These calculated values have been blurred a little, so none is exact

When a nearest-neighbor Va_B–Va_As pair in cubic boron arsenide (No. 216) is calculated with approximate HSE (remark: v_As–v_B(-1) can rearrange into a lower defect; v_As–v_B can rearrange into a lower defect), the (0/-) defect level above the top of the valence band is 0.35 eV.
We ran approximate HSE on a nearest-neighbor Be_Ga–Be_Ga pair in monoclinic gallium oxide and found that its (-/2-) defect level above the top of the valence band is 1.5 eV.
We ran approximate HSE on As on C's site next to S on C's site in C (Fd-3m) (remark: As_C–S_C(0) has rearranged away from the named sites; the host may rearrange around As_C–S_C(0); As_C–S_C(-1) has rearranged away from the named sites; the host may rearrange around As_C–S_C(-1)) and found that its (0/-) defect level above the top of the valence band is 2.94 eV.
When a nearest-neighbor Va_Si–P_Si pair in zinc-blende SiGe (alloy in an ordered configuration) is calculated with approximate HSE (remark: P_Si–v_Si(+1) can rearrange into a lower defect; P_Si–v_Si can rearrange into a lower defect; at or just beyond a band edge in HSE06), the (2+/+) defect level above the top of the valence band is -0.04 eV.
When a nearest-neighbor Zn_Sn–In_Sn pair in rutile tin dioxide is calculated with approximate HSE (remark: the host may rearrange around In_Sn–Zn_Sn(-1)), the (-/2-) defect level above the top of the valence band is 1.47 eV.
We ran approximate HSE on a nearest-neighbor Va_Ga–N_P pair in 3C-gallium phosphide (remark: N_P–v_Ga can rearrange into a lower defect) and found that its (2-/3-) defect level above the top of the valence band is 1.19 eV.
When Zn on Al's site next to a vacancy of Al in wurtzite AlN (P63mc) is calculated with approximate HSE (remark: Zn_Al–v_Al can rearrange into a lower defect), the (-/2-) defect level above the top of the valence band is 2.25 eV.
When N on O's site next to Sr on La's site in hexagonal La2O3 (P-3m1) is calculated with approximate HSE (remark: the host may rearrange around N_O–Sr_La(+2); the host may rearrange around N_O–Sr_La(+1)), the (2+/+) defect level above the top of the valence band is 1.93 eV.
We ran approximate HSE on a nearest-neighbor Si_Zr–N_O pair in monoclinic zirconia (No. 14) (remark: N_O–Si_Zr(+5) can rearrange into a lower defect; N_O–Si_Zr(+5) may not be converged; N_O–Si_Zr(+4) has rearranged away from the named sites) and found that its (5+/4+) defect level above the top of the valence band is 1.14 eV.
We ran approximate HSE on a nearest-neighbor Oᵢ–Sc_Si pair in 4H-silicon carbide and found that its (0/-) defect level above the top of the valence band is 1.63 eV.
When a nearest-neighbor Va_O–Ag_Zn pair in wurtzite zinc oxide (No. 186) is calculated with approximate HSE, the (2+/+) defect level above the top of the valence band is 0.7 eV.
We ran approximate HSE on a nearest-neighbor Va_In–Si_In pair in bixbyite indium oxide (No. 206) (remark: the host may rearrange around Si_In–v_In(+2); the host may rearrange around Si_In–v_In(+1)) and found that its (2+/+) defect level above the top of the valence band is 0.59 eV.
When a nearest-neighbor Y_Zr–W_Hf pair in HZO (HfZrO₄) (No. 7) (alloy in an ordered configuration) is calculated with approximate HSE, the (2-/3-) defect level above the top of the valence band is 4.77 eV.
When a nearest-neighbor Va_Ge–F_O pair in rutile germanium dioxide (No. 136) is calculated with approximate HSE (remark: F_O–v_Ge(+2) can rearrange into a lower defect; the host may rearrange around F_O–v_Ge(+2); a lower state of F_O–v_Ge(+2) may be missing; F_O–v_Ge(+1) can rearrange into a lower defect; the host may rearrange around F_O–v_Ge(+1); F_O–v_Ge can rearrange into a lower defect), the (2+/+) defect level above the top of the valence band is 0.24 eV.
We ran approximate HSE on a nearest-neighbor Li_Ga–In_Ga pair in wurtzite gallium nitride (No. 186) and found that its (-/2-) defect level above the top of the valence band is 1.33 eV.
We ran approximate HSE on C on N's site next to a vacancy of N in Si2N2O (Cmc21) (remark: C_N–v_N can rearrange into a lower defect) and found that its (-/2-) defect level above the top of the valence band is 4.55 eV.